Surrogate-model predictions (not first-principles results):

Task: estimate the ML-r2SCAN + SOC result for V2ScFr3O8 [#164].
Answer: conduction-electron spin splitting 0.0 meV

Task: estimate the ML-HSE06 hybrid DFT result for ScAg16B15Se32 [#82].
Answer: linear birefringence 0.044

Task: estimate the ML-r2SCAN meta-GGA result for InNbZr4C5 [#11].
Answer: interband part of Im ε(ω) at a photon energy of 3 eV 13.4

Q: What does ML-r2SCAN meta-GGA give for Al3GeSe2 [#156]?
A: The longitudinal wave velocity is 4.25 km/s.

Q: What does ML-r2SCAN shifted to the HSE06 gap give for MgCuAg2Pb2F14 [#15]?
A: The α_dir(589 nm) is 4.2 per μm.

Q: What does ML-r2SCAN+U give for Hf6Sc3Cr2FeO18 [C2/m]?
A: The energy offset ΔE to the next same-spin valence band is 0.271 eV.

Task: estimate the ML-r2SCAN+rVV10 result for Bi2Y2Hf2As [#139].
Answer: interband part of Im ε(ω) at a photon energy of 1.25 eV 15.8

Q: What does ML-r2SCAN meta-GGA give for TiRh2Pt3 [Cmmm]?
A: The largest intraband plasma frequency is 5.04 eV.